Estimated by a model fitted to DFT

Calculations on a pair made of a silicon-on-carbon antisite defect and a substitutional iodine impurity at the silicon site in 4H-silicon carbide with ML-estimated HSE yield a binding energy ((I_Si–Si_C)× formed from I_Si× + Si_C×, positive if bound) of 0.97 eV.
With surrogate HSE, we obtain for a pair made of a substitutional niobium impurity at the gallium site and a substitutional magnesium impurity at the gallium site in β-gallium oxide in No. 12 a binding energy (neutral pair from neutral constituents, positive if bound) of 3.33 eV.
With ML-HSE, we obtain for a pair made of a cobalt interstitial and a substitutional tellurium impurity at the oxygen site in θ-alumina in No. 12 a binding energy ((Te_O–Co_i)× formed from Te_O× + Co_i×, positive if bound) of 0.57 eV.
Calculations on a pair made of interstitial nitrogen and a potassium interstitial in AlN (aluminum nitride) with ML-predicted HSE yield a binding energy ((K_i–N_i)• formed from K_i• + N_i×, positive if bound) of 0.51 eV.
Calculations on a pair made of a cobalt interstitial and a substitutional titanium impurity at the hafnium site in polar orthorhombic hafnium oxide in No. 29 with estimated HSE yield a binding energy (neutral pair from neutral constituents, positive if bound) of 1.33 eV.
Calculations on Si on Ga's site next to a vacancy of Ga in wurtzite GaN in P63mc with ML-estimated HSE yield a binding energy ((Si_Ga–Vac_Ga)× formed from Si_Ga• + Vac_Ga′, positive if bound) of 0.89 eV.
Calculations on a pair made of a substitutional yttrium impurity at the hafnium site and a substitutional germanium impurity at the hafnium site in hafnon (hafnium silicate) with surrogate HSE yield a binding energy ((Ge_Hf–Y_Hf)• formed from Ge_Hf• + Y_Hf×, positive if bound) of 0.25 eV.
With ML-HSE, we obtain for a pair made of a substitutional molybdenum impurity at the zirconium site and a substitutional manganese impurity at the zirconium site in monoclinic zirconia in No. 14 a binding energy (Fermi level at the host's own trapped hole's level, positive if bound) of -0.52 eV.
Calculations on a pair made of a substitutional tin impurity at the indium site and a substitutional arsenic impurity at the oxygen site in bixbyite indium oxide with ML-HSE yield a binding energy (Fermi level at the host's own trapped hole's level, positive if bound) of -1.53 eV.
With ML-HSE, we obtain for a pair made of a manganese interstitial and a substitutional indium impurity at the germanium site in rutile germanium dioxide in No. 136 a binding energy ((In_Ge–Mn_i)••• formed from In_Ge′ + Mn_i••••, positive if bound) of 1.83 eV.
With ML-HSE, we obtain for a pair made of a beryllium interstitial and a substitutional phosphorus impurity at the gallium site in GaAs (gallium arsenide) a binding energy ((P_Ga–Be_i)•• formed from P_Ga× + Be_i••, positive if bound) of 1.04 eV.
Calculations on a pair made of a nitrogen interstitial and substitutional tellurium in Ge (germanium) with surrogate HSE yield a binding energy (neutral pair from neutral constituents, positive if bound) of 1.29 eV.
With ML-estimated HSE, we obtain for C on S's site next to Na on W's site in 2H-WS2 in P63/mmc a binding energy ((C_S–Na_W)× formed from C_S× + Na_W′ + h⁺, positive if bound) of 1.62 eV.
With ML-HSE, we obtain for a pair made of an oxygen vacancy defect and a substitutional gallium impurity at the aluminum site in rhombohedral lanthanum aluminate in No. 167 a binding energy ((Ga_Al–Vac_O)× formed from Ga_Al× + Vac_O×, positive if bound) of 0.74 eV.
With ML-HSE, we obtain for a pair made of a substitutional silicon impurity at the oxygen site and a substitutional gallium impurity at the oxygen site in C-type yttrium oxide a binding energy ((Ga_O–Si_O)× formed from Ga_O× + Si_O×, positive if bound) of 2.46 eV.
With ML-HSE, we obtain for a pair made of a substitutional fluorine impurity at the oxygen site and a substitutional silver impurity at the gallium site in InGaZnO4 (IGZO) in No. 10 (ordered alloy structure) a binding energy (neutral pair from neutral constituents, positive if bound) of 3.05 eV.
With surrogate HSE, we obtain for a pair made of an arsenic vacancy defect and a substitutional titanium impurity at the aluminum site in AlAs (aluminum arsenide) a binding energy ((Ti_Al–Vac_As)× formed from Ti_Al× + Vac_As×, positive if bound) of 1.23 eV.
With ML-HSE, we obtain for a pair made of a substitutional aluminum impurity at the silicon site and a substitutional silver impurity at the silicon site in low quartz (silica) a binding energy ((Ag_Si–Al_Si)′′ formed from Ag_Si′ + Al_Si′, positive if bound) of 0 eV.
Calculations on N on S's site next to Sn on Mo's site in 2H-MoS2 in P63/mmc with surrogate HSE yield a binding energy ((N_S–Sn_Mo)′′ formed from N_S′ + Sn_Mo′, positive if bound) of -0.19 eV.
With ML-estimated HSE, we obtain for a pair made of a beryllium interstitial and a substitutional aluminum impurity at the silicon site in ZrSiO4 (zirconium silicate) in No. 141 a binding energy ((Al_Si–Be_i)• formed from Al_Si′ + Be_i••, positive if bound) of 1.19 eV.
Calculations on a pair made of a substitutional tungsten impurity at the boron site and a substitutional scandium impurity at the boron site in c-boron nitride with ML-estimated HSE yield a binding energy (neutral pair from neutral constituents, positive if bound) of 0.61 eV.
Calculations on a pair made of a substitutional titanium impurity at the tungsten site and a substitutional gallium impurity at the selenium site in 2H-tungsten diselenide in No. 194 with ML-HSE yield a binding energy (Fermi level in the middle of the gap, positive if bound) of 0.31 eV.
Calculations on a pair made of a substitutional molybdenum impurity at the zinc site and a substitutional aluminum impurity at the zinc site in ZnSe (zinc selenide) with ML-estimated HSE yield a binding energy (neutral pair from neutral constituents, positive if bound) of 0.53 eV.
With ML-HSE, we obtain for a pair made of a vanadium interstitial and a carbon interstitial in cassiterite (tin dioxide) a binding energy (Fermi level at the valence band maximum, positive if bound) of -2.9 eV.